Calculated results with some random noise added

Crystal  Symmetry  System  Functional  Remark  Result
CuAu-I ordered InGaAs2  P-4m2, No. 115  Sn_In–Te_As center, ordered alloy phase  approximate DFT-HSE06  -  binding energy (positive if they attract) (Sn_In(+1) + Te_As(+1) → Sn_In–Te_As(+2)) -0.37 eV
monoclinic HfO2  P2_1/c, No. 14  Ba_Hf–Ba_Hf center  approximate DFT-HSE06  a lower state of Ba_Hf–Ba_Hf(+1) may be missing; the host may rearrange around Ba_Hf(+1); a lower state of Ba_Hf(+1) may be missing  binding energy (positive if they attract) (Fermi level at the host's own trapped hole's level) 1.28 eV
hexagonal GeO2  -  F_O–V_Ge center  approximate DFT-HSE06  F_O–v_Ge(-3) may not be converged; F_O–v_Ge can rearrange into a lower defect  transition level above valence band (-1/-3) 4.02 eV
monoclinic ZrO2  -  diffusion of zirconium-site scandium via zirconium vacancies, q=-5  approximate DFT-r2SCAN  The guest and the vacancy have formal charges of one sign, so they may repel, and be kept together only by the definition  migration barrier (along [0 0 1]) 2.09 eV
C  Fd-3m, No. 227  N_C–S_C center  approximate DFT-HSE06  -  binding energy (positive if they attract) (N_C(+1) + S_C(+1) → N_C–S_C(+2)) 0.15 eV
hexagonal La2O3  -  diffusion of oxygen-site sulfur via oxygen vacancies, q=+2  approximate DFT-r2SCAN  -  migration barrier (within the (0 0 1) plane) 1.85 eV
HfZrO4  Pc, No. 7  W_Hf–V_Zr center, ordered alloy phase  approximate DFT-HSE06  v_Zr can rearrange into a lower defect; a level of W_Hf–v_Zr may be missing  binding energy (positive if they attract) (W_Hf(+2) + v_Zr(-2) → W_Hf–v_Zr(0)) 1.02 eV
c-In2O3  -  Hf_In–O_i center  approximate DFT-HSE06  -  binding energy (positive if they attract) (Hf_In(+1) + O_i(-2) → Hf_In–O_i(-1)) 1.62 eV